Estimates from a network trained on simulations for known or invented materials:

Calculations on the calcium yttrium antimonide CaY2Sb [R-3m, rhombohedral] with ML-r2SCAN+rVV10 yield a plasma energy ħω_p of 1.88 eV. With ML-r2SCAN+rVV10, we obtain for amorphous Si47Fe32Nb16Ta5 oxide (remark: a learned potential made the glass) a tensile modulus of 64 GPa. With ML-r²SCAN, we obtain for the silver bismuth oxide AgBiO2 [I4_1/amd, tetragonal] an optical permittivity ε_opt of 7.21. With ML-r2SCAN+rVV10, we obtain for glassy Ti62Sb9Se29 (remark: a learned potential made the glass) an E_form of -0.74 eV atom⁻¹. With ML-r2SCAN+U+rVV10, we obtain for CH4Ru3O7 [P-1] (remark: without LO-TO splitting) a top zone-centre optical mode of 3289 1/cm. With ML-r²SCAN, we obtain for Mg(BH4)2 [P1, triclinic] a predicted E_gap of 6.09 eV. Calculations on the Mo2N/AlAs (001) metal-semiconductor junction with ML-r2SCAN with HSE06 band edges (remark: this method failed a lab check) yield an E_c − E_F at the interface of 0.96 eV. With ML-r²SCAN, we obtain for TaIr3Al2 [Pmma] a heat of formation of -0.86 eV atom⁻¹. With ML-HSE, we obtain for the beryllium platinum telluride Be5PtTe8 [Cm, monoclinic] a predicted E_gap of 0.24 eV. With ML-r²SCAN, we obtain for amorphous Y65Ni27Al8 oxide (remark: a learned potential made the glass) an ε(0) of 17.2. With ML-r2SCAN+rVV10 with HSE06 band edges, we obtain for a film of Ag (100) on ZnGa2O4 (110) (remark: this method failed a lab check) an E_c − E_F at the interface of 0.83 eV. Calculations on the PdTe/Ga2AsP (110) metal-semiconductor junction with ML-r²SCAN yield an interface energy of 0.60 J/m². With ML-r2SCAN+rVV10, we obtain for RuO2 (110) on a NbSi2 (0001) (P6_422) substrate, coincidence cell 2 (remark: this method failed a lab check) an interfacial work of separation of 3.30 J/m². With ML-r²SCAN, we obtain for glassy (In2O3)0.437(Ga2O3)0.348(ZnO)0.214 (remark: a learned potential made the glass) an ε(0) of 14.2. With ML-HSEsol, we obtain for Ag3Sn5P6 [I-43m] an ε_s of 18.4. With ML-r2SCAN+rVV10, we obtain for the strontium hafnium tin sulfide SrHfSnS5 [P2_1/c, monoclinic] (remark: without LO-TO splitting) a top zone-centre optical mode of 395 1/cm. With ML-r²SCAN, we obtain for the ErSi/AlGaN2 (0001) metal-semiconductor junction an interface energy of 0.51 J/m². With ML-r2SCANh, we obtain for NaB3O5 [Pna2_1, orthorhombic] an ε_s of 5.32. Calculations on the Si-terminated La2SiO5 (010)/Ag (001) interface with ML-r2SCAN+rVV10 with HSE06 band edges yield an E_c − E_F at the interface of 2.30 eV. Calculations on sulfur incorporated on the selenium sublattice in AgInP2Se6 [P-31c, trigonal] with ML-r2SCAN+rVV10 with HSE06 band edges (remark: further charges may be stable) yield an ε(1+/0) − E_v of 0.02 eV. With an ML model of a dielectric-dependent hybrid + spin-orbit coupling, we obtain for a Sr0.5Ca0.5Zr0.5Ti0.5O3/KTaO3 heterostructure, pseudomorphic on SrTiO3(001) (remark: this method failed a lab check) a valence-band offset (Sr0.5Ca0.5Zr0.5Ti0.5O3 minus KTaO3) of 0.04 eV. With ML-r2SCAN+rVV10, we obtain for Sr4GeBi9Sb3Te [P2/m, monoclinic] a predicted E_gap of 0.00 eV. Calculations on the (010) surface of Y-Ti-Ga compound YTi6Ga6 [Immm, orthorhombic] with ML-r²SCAN yield a specific surface energy of 1.63 J/m². Calculations on the (10-14) surface of As2O2S [R-3m, rhombohedral] (from the bulk band edges) with ML-HSE yield an ionization energy of 5.77 eV.